| crystal | space group | case | theory | result |
|---|---|---|---|---|
| C5N6 | P63/mcm | at 300 K | ML-r2SCAN | lattice thermal conductivity κ_l in the absence of isotopic disorder 13.6 W/m-K |
| BaCr₂O₆ | Cmcm | at 300 K | ML-r2SCAN+U | lattice thermal conductivity κ_l in the absence of isotopic disorder 1.91 W/m-K |
| C₁₂H₁₄N₂NiO₄ | C2/c | at 300 K | ML-r2SCAN | lattice thermal conductivity κ_l in the absence of isotopic disorder 2.06 W/m-K |
| PON | P3₂ | at 300 K | ML-r2SCAN | lattice thermal conductivity κ_l in the absence of isotopic disorder 21.7 W/m-K |
| Ba₂Ca₄BeZn₂As₆ | Ibam | at 300 K | ML-r2SCAN+rVV10 | lattice thermal conductivity κ_l in the absence of isotopic disorder 2.00 W/m-K |
| NaCoPO₄ | P1̄ | at 300 K | ML-r2SCAN+U | lattice thermal conductivity κ_l in the absence of isotopic disorder 1.79 W/m-K |
| KBaLaMoO₆ | F4̄3m | temperature: 300 | ML-r2SCAN | average LTC at 300 K excluding isotope scattering, from r2SCAN Boltzmann transport calculations 1.51 W/m-K |
| Cs16W7O29 | Pm | at 300 K | ML-r2SCAN | lattice thermal conductivity κ_l in the absence of isotopic disorder 0.33 W/m-K |
| NaAlW₂O₈ | P2/c | at 300 K | ML-r2SCAN | lattice thermal conductivity κ_l in the absence of isotopic disorder 3.3 W/m-K |
| Ni₂In₂O₅ | P1 | at 300 K | ML-r2SCAN | lattice thermal conductivity κ_l in the absence of isotopic disorder 8.8 W/m-K |
| Th₃P₄ | I4̄3d | temperature: 300 | ML-r2SCAN | average LTC at 300 K excluding isotope scattering, from r2SCAN Boltzmann transport calculations 4.7 W/m-K |
| MgBeO₂ | I4̄2d | temperature: 300 | ML-r2SCAN | average LTC at 300 K excluding isotope scattering, from r2SCAN Boltzmann transport calculations 35 W/m-K |